# Values estimated by a neural network (not first-principles results)

Calculations on a S vacancy (V$_{\mathrm{S}}$) in tetragonal Zn$_{5}$TeS$_{4}$ (space group I$\bar{4}$m2) with ML-HSE06 hybrid DFT (remark: further charges may be stable) yield a transition level above valence band (0/-1) of 1.80 eV.
With ML-r2SCAN+U, we obtain for orthorhombic Sm$_{2}$VO$_{5}$ (space group Pna2$_{1}$) a bulk modulus of 136 GPa.